SiO$_{2}$ with a PbTc overlayer | ML-r²SCAN (remark: a learned potential made the glass; this method failed a lab check) | effective work function (EWF): 3.93 eV
solid solution of selenium in aluminum at a temperature of 550 K | ML-r²SCAN | ΔG$_{seg}$ at grain boundaries: -0.91 eV
Ru (0001) coating on rock salt-type BaO (001) | ML-r2SCAN+rVV10 with HSE06 band edges | barrier height Φ$_{Bn}$: 1.53 eV
Sc$_{3}$Ga$_{5}$O$_{12}$ (scandium gallium oxide) (Ia$\bar{3}$d, no. 230), Mn on the Sc site | ML-r2SCAN with HSE06 band edges (remark: further charges may be stable) | (0/+) charge transition level above the VBM: 1.48 eV
GaMg$_{6}$N$_{15}$Sc$_{2}$Zn$_{12}$ (P2$_{1}$, no. 4) | ML-r²SCAN | clamped-ion permittivity ε$_{∞}$ computed with the r2SCAN functional: 6.34
stack of two As$_{2}$Te$_{2}$S monolayers | ML-r2SCAN+rVV10 (remark: this method failed a lab check) | reversible work of separation per unit interface area: 0.326 J/m^2
Sr$_{2}$CaPd$_{3}$O$_{9}$ (strontium calcium palladium oxide) (P3$_{1}$21, no. 152) | ML-r2SCAN, quasi-harmonic to first order | direction-averaged linear expansion coefficient α$_{L}$(300 K) computed with the r2SCAN functional: 8.3 ppm/K
CuAl2-type FeSn$_{2}$ (101) on top of cubic LaRh$_{2}$ (111) | ML-r2SCAN+rVV10 (remark: this method failed a lab check) | work of separation (WoS): 2.69 J/m^2
BaAuZn2Al (Imm2) | ML-r²SCAN | estimated VBM–CBM gap: 0.00 eV
Er6C3Hf2 (P-3m1) | ML-r²SCAN | formation energy: -0.46 eV atom⁻¹
amorphous Ag$_{35}$In$_{3}$Se$_{62}$ (at.%) | ML-r2SCAN+rVV10 (remark: a learned potential made the glass) | mass density (ρ): 6.42 g/cm3
BrH$_{7}$Ni$_{8}$Ta$_{2}$ (R$\bar{3}$m, no. 166) | ML-r²SCAN | bulk modulus B$_{0}$: 72 GPa